Output of a DFT surrogate for real and hypothetical materials (not first-principles results)

## La2(SO4)3 (R-3c, no. 167), neutral vacant O site (Va_O), O-rich
ML-LDA results
formation enthalpy: 3.1 eV

## La2Ni3Si5 (Ibam, no. 72), neutral vacant La site (Va_La), La-rich
ML-r²SCAN results
formation enthalpy: 4.5 eV

## BaSnO3 (R-3m, no. 166), neutral vacant O site (Va_O), O-rich
ML-r2SCAN+U results
formation enthalpy: 4.4 eV

## AlNbO4 (Pnc2, no. 30), neutral vacant O site (Va_O), O-rich
ML-r²SCAN results
formation enthalpy: 6.1 eV

## YPd2Si2 (I4/mmm), neutral Pd vacancy, Pd-rich
ML-r²SCAN results
formation enthalpy: 2.0 eV

## SrGa2O4 (Pbcn, no. 60), neutral vacant Sr site (Va_Sr), Sr-rich
ML-r²SCAN results
formation enthalpy: 10.2 eV

## Bi6MgO7(PO4)2 (C2, no. 5), neutral vacant O site (Va_O), O-rich
ML-r²SCAN results
formation enthalpy: 3.6 eV

## Fe3As2Ge (P63/mmc), neutral As vacancy, As-rich
ML-r²SCAN results
formation enthalpy: 1.9 eV

## La4YbSi4CO17 (P63, no. 173), neutral vacant O site (Va_O), O-rich
ML-r2SCAN+rVV10 results
formation enthalpy: 3.2 eV

## TlNbOBr4 (C2), neutral Tl vacancy, Tl-rich
ML-r2SCAN+rVV10 results
formation enthalpy: 2.6 eV

## Ac3CrN5 (I4/mcm, no. 140), neutral vacant N site (Va_N), N-rich
ML-r2SCAN+rVV10 results
formation enthalpy: 1.6 eV

## InAl3As4 (P-43m, no. 215), neutral vacant Al site (Va_Al), Al-rich
ML-r²SCAN results
formation enthalpy: 4.6 eV